Ge0.875Si0.125/ZnSe0.6875S0.3125 heterostructure, strained to Ge (110) by ML-HSE06+SOC (remark: this method failed a lab check) -> hole barrier from the first layer into the second 1.6 eV
In0.8125Ga0.1875As0.6875P0.3125/In0.25Ga0.75As0.75Sb0.25 heterostructure, strained to In0.6875Ga0.3125P (110) by ML-HSE06+SOC (remark: this method failed a lab check) -> hole barrier from the first layer into the second -0.3 eV
ZnTe0.0625Se0.9375/Zn0.9375Mg0.0625S0.3125Se0.6875 heterostructure, strained to GaAs (110) by ML-HSE06+SOC (remark: this method failed a lab check) -> hole barrier from the first layer into the second 0.3 eV
Al0.125Ga0.875N/InP on GaN(10−10) by ML-HSE06+SOC (remark: this method failed a lab check) -> hole barrier from the first layer into the second -0.7 eV
In0.5Ga0.5As0.9375Sb0.0625/Ge on In0.375Al0.625As(110) by ML-HSE06+SOC (remark: this method failed a lab check) -> hole barrier from the first layer into the second -0.5 eV
Ga0.1875In0.8125As/Al0.9375In0.0625Sb heterostructure, strained to InP (001) by ML-HSE06+SOC (remark: this method failed a lab check) -> hole barrier from the first layer into the second -0.4 eV
Ga0.375Al0.625As/Ga0.5Al0.5As heterostructure, strained to GaAs (110) by ML-HSE06+SOC (remark: this method failed a lab check) -> hole barrier from the first layer into the second -0.1 eV
In0.3125Ga0.6875As0.25Sb0.75/Ge on GaSb(001) by ML-HSE06+SOC (remark: this method failed a lab check) -> hole barrier from the first layer into the second -0.3 eV
Zn0.625Cd0.375S0.625Se0.3125Te0.0625/ZnSe heterostructure, strained to GaAs (001) by ML-HSE06+SOC (remark: this method failed a lab check) -> hole barrier from the first layer into the second -0.1 eV
GaSb/AlP0.9375As0.0625 heterostructure, strained to GaAs (001) by ML-HSE06+SOC (remark: this method failed a lab check) -> hole barrier from the first layer into the second 2.0 eV
In0.5Al0.5As0.9375P0.0625/Cd0.75Mg0.25S0.6875Se0.3125 heterostructure, strained to InP (001) by ML-HSE06+SOC (remark: this method failed a lab check) -> hole barrier from the first layer into the second 1.1 eV
InSb0.375P0.625/In0.0625Al0.9375As0.5625Sb0.4375 heterostructure, strained to AlSb (001) by ML-HSE06+SOC (remark: this method failed a lab check) -> hole barrier from the first layer into the second 0.1 eV